Values estimated by a neural network for known or invented materials (not calculations):

With ML-r²SCAN + spin-orbit coupling, we obtain for K₂Li₃In₃Co₃Se₇ [P1̄] a r2SCAN gap with the coupling of 0.61 eV.
Calculations on Ba₃Al₆SiGe₂O₁₈ [P2/m] with ML-r²SCAN + spin-orbit coupling yield a r2SCAN gap with the coupling of 4.79 eV.
Calculations on Cs₃TiOF₅ [I4mm] with ML-r²SCAN + spin-orbit coupling yield a r2SCAN gap with the coupling of 4.63 eV.
With ML-r²SCAN + spin-orbit coupling, we obtain for LiBeGa₄As₅ [I4̄] a r2SCAN gap with the coupling of 1.22 eV.
With ML-r²SCAN + spin-orbit coupling, we obtain for Ba₃UO₆ [P2₁/c] a r2SCAN gap with the coupling of 2.05 eV.
With ML-r²SCAN + spin-orbit coupling, we obtain for K2NaAs [Cmcm] a r2SCAN gap with the coupling of 0.79 eV.
Calculations on C10H6Ag2Cl10O6 [C2/c] with ML-r²SCAN + spin-orbit coupling yield a r2SCAN gap with the coupling of 0.96 eV.
Calculations on CsTlEuCl6 [P312] with ML-r²SCAN + spin-orbit coupling yield a r2SCAN gap with the coupling of 0.29 eV.
Calculations on GaSe₂ [P2₁] with ML-r²SCAN + spin-orbit coupling yield a r2SCAN gap with the coupling of 1.05 eV.
With ML-r²SCAN + spin-orbit coupling, we obtain for F₂H₇N₃S [P2₁/c] a r2SCAN gap with the coupling of 4.87 eV.
Calculations on Sr4GeSBr2 [P2/m] with ML-r²SCAN + spin-orbit coupling yield a r2SCAN gap with the coupling of 0.25 eV.
Calculations on In₂Hf₃O₉ [C2] with ML-r²SCAN + spin-orbit coupling yield a r2SCAN gap with the coupling of 3.44 eV.
Calculations on Ba₃(CO₃)Cl₄ [Pnma] with ML-r²SCAN + spin-orbit coupling yield a r2SCAN gap with the coupling of 5.76 eV.
With ML-r²SCAN + spin-orbit coupling, we obtain for KNaSn₂Cl₆ [P2₁] a r2SCAN gap with the coupling of 3.21 eV.
With ML-r²SCAN + spin-orbit coupling, we obtain for Li₃InNClF₄ [I4₁/a] a r2SCAN gap with the coupling of 3.36 eV.
With ML-r²SCAN + spin-orbit coupling, we obtain for Hg3SiS2F6 [P-3m1] a r2SCAN gap with the coupling of 3.64 eV.
Calculations on AgSbBr₆ [Ia3̄] with ML-r²SCAN + spin-orbit coupling yield a r2SCAN gap with the coupling of 0.32 eV.
Calculations on Rb2SnBr2Cl4 [I4/mmm] with ML-r²SCAN + spin-orbit coupling yield a r2SCAN gap with the coupling of 2.39 eV.
Calculations on KIAl₂Cl₈ [R3̄] with ML-r²SCAN + spin-orbit coupling yield a r2SCAN gap with the coupling of 2.21 eV.
With ML-r²SCAN + spin-orbit coupling, we obtain for Ca6ZrAlGa3B6O23 [C2/m] a r2SCAN gap with the coupling of 4.90 eV.
With ML-r²SCAN + spin-orbit coupling, we obtain for ZnMoN₂ [P6₃/mmc] a r2SCAN gap with the coupling of 0.48 eV.
With ML-r²SCAN + spin-orbit coupling, we obtain for Gd₁₀H₂₀At₃NbO₂ [Cc] a r2SCAN gap with the coupling of 0.65 eV.
Calculations on BaY₄Zr₅O₁₇ [Cmc2₁] with ML-r²SCAN + spin-orbit coupling yield a r2SCAN gap with the coupling of 4.43 eV.
With ML-r²SCAN + spin-orbit coupling, we obtain for Fr₂IBr₅ [I4mm] a r2SCAN gap with the coupling of 1.96 eV.